Estimates for ideal, clean interfaces

Crystal & Method & Remark & Work of separation W$_{sep}$ [J m-2] \\
\hline
Mo (110)/MoB$_{2}$ (01$\bar{1}$2) (rhombohedral MoB$_{2}$ structure) interface & ML-r2SCAN+rVV10 & this method has passed no lab check, and failed one on pairs that react & 4.4 \\
Cmcm ScGe2(010) on C2/m HgCdO2(11-1) & ML-r2SCAN+rVV10 & this method failed a lab check: work of separation & 2.73 \\
cubic YB$_{12}$ (111) on top of γ′-Cu$_{3}$Al (100) & ML-r2SCAN+rVV10 & - & 3.94 \\
monoclinic TaAs$_{2}$ (10$\bar{1}$) on top of orthorhombic CaBr$_{2}$ (010) & ML-r2SCAN+rVV10 & this method failed a lab check: work of separation & 0.39 \\
rhombohedral NaYS$_{2}$ (0001) on top of cubic GaAs (111)B & ML-r2SCAN+rVV10 & - & 0.79 \\
Fm-3m LaTe(100) on Fm-3m Rh2P(111) & ML-r2SCAN+rVV10 & - & 2.1 \\
rock-salt TbN (100) on top of tetragonal LaOF (100) & ML-r2SCAN+rVV10 & - & 0.98 \\
PbFCl-type CaHBr (001) on top of rhombohedral NaLuS$_{2}$ (10$\bar{1}$4) & ML-r2SCAN+rVV10 & - & 0.49 \\
half-Heusler TaRuSb (110) on top of cubic BAs (111)B & ML-r2SCAN+rVV10 & - & 1.83 \\
γ-AgI (110) on top of tetragonal CuAlSe$_{2}$ (110) & ML-r2SCAN+rVV10 & - & 0.38 \\
rhombohedral RbSmS$_{2}$ (0001) on top of zircon-type CaCrO$_{4}$ (100) & ML-r2SCAN+rVV10 & - & 0.31 \\
cubic Ar (100) on top of α-CdP$_{2}$ (010) & ML-r2SCAN+rVV10 & - & 0.17 \\
CuAu(101) on MgB2(10−11) (aluminium diboride structure) & ML-r2SCAN+rVV10 & this method has passed no lab check, and failed one on pairs that react & 2.55 \\
cubic BeS (110) on top of rhombohedral B (11$\bar{2}$0) & ML-r2SCAN+rVV10 & - & 1.57 \\
Cr (110)/YTaO$_{4}$ ($\bar{1}$11) (M′-fergusonite structure) interface & ML-r2SCAN+rVV10 & this method failed a lab check: a work of adhesion's change between two substrates & 1.69 \\
cubic TaN (100) on top of orthorhombic PtO$_{2}$ (100) & ML-r2SCAN+rVV10 & this method failed a lab check: work of separation & 4.43 \\
I41/amd YSi2(001) on Im-3m Mo(110) & ML-r2SCAN+rVV10 & - & 4.03 \\
Au (111)/Ti$_{5}$Si$_{3}$ (10$\bar{1}$0) (Mn5Si3 structure) interface & ML-r2SCAN+rVV10 & this method has passed no lab check, and failed one on pairs that react & 2.97 \\
Pt (111)/Ta$_{2}$O$_{5}$ (111) (B-type pentoxide structure) interface & ML-r2SCAN+rVV10 & this method failed a lab check: a work of adhesion's change between two substrates & 1.05 \\
Fm-3m Au(100) on P-3m1 Ni2In3(01-11) & ML-r2SCAN+rVV10 & - & 2.23 \\
cubic CoGa (111) on top of tetragonal Ba$_{2}$HfS$_{4}$ (001) & ML-r2SCAN+rVV10 & this method failed a lab check: work of separation & 1.31 \\
Cmcm TiSi2(010) on I41md TaP(001) & ML-r2SCAN+rVV10 & - & 4.52 \\
tetragonal SnO$_{2}$ (110) on top of orthorhombic Sr$_{2}$Ta$_{2}$O$_{7}$ (010) & ML-r2SCAN+rVV10 & - & 0.61 \\
Fd-3m SrPd2(111) on F-43m BP(111)B & ML-r2SCAN+rVV10 & this method failed a lab check: work of separation & 2.21 \\
Ba (110)/BaO (110) (rock salt structure) interface & ML-r2SCAN+rVV10 & this method failed a lab check: a work of adhesion's change between two substrates & 0.87 \\
C15 ScNi$_{2}$ (111) on top of rhombohedral RbHoSe$_{2}$ (0001) & ML-r2SCAN+rVV10 & this method failed a lab check: work of separation & 0.43 \\
hexagonal MoTe$_{2}$ (0001) on top of orthorhombic KAuO$_{2}$ (010) & ML-r2SCAN+rVV10 & - & 0.19 \\
I4/mcm CoSn2(101) on P-3m1 AgScSe2(10-10) & ML-r2SCAN+rVV10 & this method failed a lab check: work of separation & 0.78 \\
fcc Al (110) on top of cubic SrTl (111) & ML-r2SCAN+rVV10 & - & 1.37 \\
fcc Al (111) on top of tetragonal Nb$_{5}$Ge$_{3}$ (110) & ML-r2SCAN+rVV10 & - & 3.34 \\
Co(0001) on Sn-ended CaSnO3(010) (orthorhombic perovskite structure) & ML-r2SCAN+rVV10 & this method failed a lab check: a work of adhesion's change between two substrates & 1.99 \\
fcc Au (100) on top of cubic LaAlO$_{3}$ (110) & ML-r2SCAN+rVV10 & this method failed a lab check: work of separation & 0.89 \\